Estimates, from a fitted model

Columns: ML-estimated E_g [electron volts]; ML-estimated ΔH_f [eV per atom]; ML-estimated average atomic volume [Å³]; ML-estimated coefficient of thermal conductivity [W/m·K]; ML-estimated Young's modulus [GPa]
Cu1.68Ni0.32O | 2.4 -0.68 12.3 3.97 35.9
Ba0.2Sr0.8BiO3 | 1.3 -2.07 15.7 1.15 134
Na1 O10 P1 Pb2 Zn3 | 2.9 -1.75 12.6 1.92 103
Be2.85Mg0.15N2 | 4.2 -1.26 7.1 18.3 389
NaSc3P2Se10 | 1.7 -1.10 25 1.42 45.0
CaZn1.95Mg0.05N2 | 1.9 -0.60 12.4 6.8 206
Al3 La1 Se6 | 2.6 -1.39 25 0.82 57
Dy2O6S0.8Se0.2 | 5.9 -2.97 12.4 2.70 125
CsSbO6 | 3.6 -0.93 18.0 1.56 34.2
CuMn0.8Mo0.2O2 | 2.1 -1.52 12.4 2.08 86
Na0.5GePb1.7325Bi0.0175S4 | 2.0 -0.58 25 0.60 40.2
As1 Cu1 Hg1 S3 (space group Cc) | 1.5 -0.24 21 0.66 49.4
Ni1 P1 Sb1 (space group Cc) | 0.45 -0.31 17.6 9.0 145
Ba0.98Li0.02Sm2PtO5 | 2.9 -2.95 14.6 2.00 153
K2Zn0.6Mg2.4Se4 | 3.4 -1.41 27 1.08 37.5
Br4 S4 Sc2 Sm1 Y1 | 2.6 -2.20 27 1.50 41.7